Estimated by a model fitted to DFT

crystal  system  method  remark  result
monoclinic hafnia  defect pair of Sc on the Hf site and a Mn interstitial defect  ML-HSE06  shallow levels aren't counted  (0/−) charge transition level below the CBM 1.94 eV
4H-silicon carbide  defect pair of a C-site vacancy and a F interstitial defect  ML-estimated HSE06  shallow levels aren't counted  (+/0) charge transition level above the VBM 1.92 eV
silicon (Si)  defect pair of a Pt substitutional and a Mn interstitial defect  estimated HSE06  -  binding energy (isolated defects minus complex) for Pt_Si⁰ + Mnᵢ²⁺ -> (Pt_Si-Mnᵢ)²⁺ 0.9 eV